tetragonal CuNa₂P (space group #133) was studied in ML-r2SCAN and r2SCAN+rVV10, where its electronic dielectric constant equals 8.0.

orthorhombic BrIZn (space group #59) was studied in ML-hybrid DFT (HSE06), where its electronic dielectric constant equals 4.01.

monoclinic Cu₂MoO₈W (space group #12) was studied in ML-DFT (r2SCAN), where its high-frequency dielectric constant ε∞ (r2SCAN) equals 6.16.

tetragonal LaO₄Ta (space group #109) was studied in ML-HSE06, on the structure from r2SCAN+U, where its electronic dielectric constant equals 4.32.

Within ML-HSE06, on the structure from r2SCAN, orthorhombic AgGdO₆Sn₂ (space group #26) is found to have an optical dielectric constant ε∞ calculated with HSE06 of 4.27.

orthorhombic BeGd₂O₄ (space group #70) was studied in ML-r2SCANh, where its electronic dielectric constant equals 3.72.

rhombohedral Ca₃MgMnO₆ (space group #167) was studied in ML-hybrid DFT (HSE06), where its electronic dielectric constant equals 3.99.

Within ML-hybrid DFT (HSE06), tetragonal NaNbO₆SrV (space group #98) is found to have an electronic dielectric constant of 5.01.